Estimated by a model fitted to DFT

compound; case; method; remark; result
α-Al2O3; lutetium atom occupying an aluminum site paired with a vacant aluminum site; surrogate HSE06; shallow levels aren't counted; transition level above valence band (0/-1) 1.39 eV
4H-SiC; In on C's site next to O on C's site; estimated HSE06; shallow levels aren't counted; transition level above valence band (+2/+1) 0.7 eV
cubic BN; Ga atom occupying a N site paired with a vacant B site; surrogate HSE06; shallow levels aren't counted; -2/-3 level relative to the VBM 4.7 eV
α-quartz SiO2; Ag at a Si site next to a Mg atom occupying a Si site; ML-predicted HSE06; shallow levels aren't counted; E(+1/0) − E_VBM 0.76 eV